Values estimated by a neural network for possibly hypothetical materials (not simulated directly).

With ML-r²SCAN, we obtain for Li₆Sr₃Nb₂O₁₁ in Pmma, #51 an elastic stiffness C44 of 55.2 GPa.